Estimates, from a fitted model

Table. ML-estimated band gap [eV].
Cs₀.₉₈Rb₀.₀₂InSn₂S₆ = 2.48
Na₃Ga₀.₉₇Ge₀.₀₃S₃ = 3.44
Sr2H8I2O11 = 4.50
Li3 Lu1 O8 P2 = 7.84
AgTaCl6 = 3.11
Mg0.4Be0.6Se = 4.31
Ag0.03INa0.97 = 5.42
tantalum hafnium oxide Ta₀.₀₁Hf₀.₉₉O₂ (P2₁/c, no. 14) = 5.67
PtSe₁.₉₂Te₀.₀₈ = 0.95
Co1 H1 S1 Sb1 = 0.80
manganese barium silver oxide Mn₀.₉Ba₀.₁AgO₄ = 0.95
Sr0.27Pb0.73S = 1.46
Co1 In1 S1 = 0.48
lead tin iodide Pb₀.₉₄Sn₀.₀₆I₄ = 1.52
cobalt niobium copper oxide Co₂Nb₂Cu₂O₉ = 2.22
barium strontium titanium oxide Ba₀.₃Sr₀.₇TiO₃ = 3.35